ML-r2SCAN meta-GGA predicts that CaPd2Al3 [P6/mmm] has a ρ(300 K) of 14.2 μΩ-cm.
ML-r2SCAN meta-GGA gives HfTiNbB6 [P4/mbm] a ρ(300 K) of 9.2 μΩ-cm.
ML-r2SCAN meta-GGA gives Fe3Ni [Cmmm] a ρ(300 K) of 5.1 μΩ-cm.
ML-r2SCAN meta-GGA predicts that Sc4CuN5 [I4/mmm] has a ρ(300 K) of 44.5 μΩ-cm.
ML-r2SCAN meta-GGA gives Ta4GaC3 [P63/mmc] a ρ(300 K) of 34.8 μΩ-cm.
ML-GGA-PBEsol predicts that Sc2CuSiNi8 [P1] has a ρ(300 K) of 30.3 μΩ-cm.
ML-r2SCAN meta-GGA gives Hf2Ta [I4/mmm] a ρ(300 K) of 48 μΩ-cm.
ML-r2SCAN meta-GGA predicts that Pd5SiTe2 [I4/mmm] has a ρ(300 K) of 42.1 μΩ-cm.
ML-PBEsol with spin–orbit coupling predicts that Hf5PAs3 [P63/mcm] has a ρ(300 K) of 82 μΩ-cm.
ML-GGA-PBEsol gives GdPaCo8Ga2 [R3] a ρ(300 K) of 75 μΩ-cm.
ML-r2SCAN meta-GGA gives SrTaB4 [P6/mmm] a ρ(300 K) of 16.4 μΩ-cm.
ML-r2SCAN meta-GGA gives V3Zn4B12Ir9 [Cm] a ρ(300 K) of 48 μΩ-cm.
ML-r2SCAN meta-GGA gives V8N5 [P-4m2] a ρ(300 K) of 68 μΩ-cm.
ML-r2SCAN meta-GGA predicts that BaRhSi [P213] has a ρ(300 K) of 56 μΩ-cm.
ML-PBEsol with spin–orbit coupling predicts that Mn2BiSb2 [Immm] has a ρ(300 K) of 55 μΩ-cm.
ML-r2SCAN meta-GGA gives PdAgAl2 [Fm-3m] a ρ(300 K) of 7.0 μΩ-cm.